Machine-learning estimates, not calculations

When Bi on the Si sublattice directly beside one Fe atom in an interstitial position in silicon is calculated with ML-HSE06, the binding energy for all-neutral constituents is 0.09 eV.
When Co on the C site paired with a C vacancy, q = -1 in 4H-SiC is calculated with ML-predicted r2SCAN, the migration barrier is 3.92 eV.
When Fe on Al's site next to Hf on Al's site in α-Al2O3 (space group R-3c) is calculated with ML-predicted HSE06, the neutral binding energy is 3.53 eV.
When C at a site normally held by Al paired with one H atom in an interstitial position at nearest-neighbour distance in rhombohedral LaAlO3 is calculated with surrogate HSE06 (remark: shallow levels aren't counted), the ε(+3/+2) above the valence band maximum is 0.11 eV.
We ran ML-estimated HSE06 on a complex of Mg occupying one Ti site and substitutional P on the Ti site at nearest-neighbour separation in rutile (TiO2) (remark: shallow levels aren't counted) and found that its transition level above valence band (-1/-3) is 3.13 eV.
We ran ML-estimated HSE06 on the first-neighbour pair formed by the Zr-on-B substitution and Si on the B sublattice in h-BN (space group P63/mmc) (remark: shallow levels aren't counted) and found that its transition level for -1/-2 relative to the VBM is 5.15 eV.
We ran ML-HSE06 on Zn in place of one Ge atom next to an extra, interstitial Li atom in diamond-cubic Ge and found that its pair binding energy for a Fermi level at mid-gap is 0.71 eV.
When the As_N-Zr_Al complex in w-AlN is calculated with surrogate HSE06 (remark: shallow levels aren't counted), the +4/+3 level below the conduction band minimum is 5.46 eV.
We ran ML-HSE06 on the La_W-Nb_W pair in bulk 2H-WSe2 (remark: shallow levels aren't counted) and found that its -2/-3 ionization level above the VBM is 1.38 eV.
When Al on Hf's site next to Si on O's site in polar orthorhombic HfO2 is calculated with ML-estimated HSE06 (remark: shallow levels aren't counted), the ε(-2/-3) above the valence band maximum is 3.84 eV.
When interstitial Ga atoms carrying total charge +3 in garnet Y3Al5O12 is calculated with surrogate r2SCAN, the long-range migration barrier is 0.77 eV.
We ran ML-r2SCAN on arsenic migration by the interstitial mechanism in WS2 (space group P63/mmc) (bulk 2H, charge -1) and found that its activation energy for migration is 1.1 eV.